{"formula": "monolayer ZrSe3 on Ag(111)", "xc": "ML-r2SCAN+rVV10 with HSE06 band edges", "remark": "this method failed a lab check", "electron barrier [eV]": 0.32}
{"formula": "hexagonal BaMg3Pd2", "sg": "P6/mmm", "xc": "ML-r2SCAN", "plasma frequency [eV]": 4.40}
{"formula": "AlP (001)–MoN interface", "xc": "ML-r2SCAN with HSE06 band edges", "remark": "this method failed a lab check", "electron barrier [eV]": 0.76}
{"formula": "hexagonal ScMo3O7(OH)", "sg": "P6_3mc", "xc": "ML-r2SCAN+U", "formation energy [eV/atom]": -2.25}
{"formula": "Ca2MgV3O9", "sg": "P63/mcm", "xc": "ML-HSE06", "estimated band gap [eV]": 2.47}
{"formula": "L21 Cu2ZrIn", "xc": "ML-r2SCAN, from the Fermi surface", "mean plasma frequency [eV]": 5.25}
{"formula": "tetragonal Sr3SnTe", "sg": "P-42_1m", "xc": "ML-r2SCAN+rVV10", "mean linear thermal expansion at 300 K [ppm/K]": 15.5}
{"formula": "rhombohedral Y21Zn7InGa2Pd24", "sg": "R3m", "xc": "ML-r2SCAN", "formation energy [eV/atom]": -0.84}
{"formula": "triclinic CsAuPSeS2", "sg": "P1", "xc": "ML-r2SCAN+rVV10", "formation energy [eV/atom]": -0.62}
{"formula": "R-3m PdCoO2(01-15) on R-3m InGeTe(0001)", "xc": "ML-r2SCAN+rVV10 with HSE06 band edges", "remark": "this method failed a lab check", "electron barrier [eV]": 0.08}
{"formula": "YBi11W4S4O42", "sg": "P1", "case": "neutral O vacancy, O-rich", "xc": "ML-r2SCAN+U", "formation energy [eV]": 2.26}
{"formula": "cubic Y2VW", "sg": "Pm-3m", "xc": "ML-r2SCAN, from the Fermi surface", "mean plasma frequency [eV]": 3.28}
{"formula": "MgSb2O6 (101) [P4_2/mnm] covered by YSb (100) [Fm-3m]", "xc": "ML-r2SCAN+rVV10 with HSE06 band edges", "remark": "this method failed a lab check", "electron barrier [eV]": 0.03}
{"formula": "orthorhombic ZrCu2Te3Mo6O4", "sg": "Imma", "xc": "ML-r2SCAN", "phonon-limited resistivity at 300 K [μΩ cm]": 117}
{"formula": "rhombohedral AlTi4Si2N8", "sg": "R3m", "xc": "ML-r2SCAN", "phonon-limited resistivity at 300 K [μΩ cm]": 31.8}
{"formula": "monoclinic Hg2ScSbO6", "sg": "P2_1/m", "xc": "ML-r2SCAN", "mean lattice thermal conductivity with one isotope of each element at 300 K by the Boltzmann equation in r2SCAN [W/(m K)]": 3.7}
{"formula": "orthorhombic RuIn2", "sg": "Fddd", "case": "vacancy-mediated In self-diffusion, path: the easiest", "xc": "ML-r2SCAN on a learned potential's paths", "migration barrier [eV]": 0.54}
{"formula": "amorphous Ge46Te28Se26", "xc": "ML-r2SCAN+D3", "remark": "a learned potential made the glass", "estimated gap without tail states [eV]": 1.17}
{"formula": "tetragonal YNi6Al6(001)", "sg": "P-4b2", "xc": "ML-r2SCAN", "work function [eV]": 3.35}
{"formula": "V4W3Tc", "sg": "Pmmm", "xc": "ML-r2SCAN", "shear modulus [GPa]": 89}
{"formula": "tetragonal Sc2Pt3Cu", "sg": "P4mm", "xc": "ML-r2SCAN", "bulk modulus [GPa]": 162}
{"formula": "GeO_x-inserted amorphous SiO2/HfO2", "xc": "ML-r2SCAN", "remark": "a learned potential made the glass; this method failed a lab check; the HfO2 is largely crystalline", "threshold shift [V]": -0.060}
{"formula": "F-43m NiMnSb(100) on Pnma GeSe(100)", "xc": "ML-r2SCAN+rVV10", "remark": "this method failed a lab check", "work of separation [J/m²]": 1.67}
{"formula": "tetragonal NaTe2Ag(110)", "sg": "P4/mmm", "xc": "ML-PBEsol", "surface energy [J/m2]": 0.28}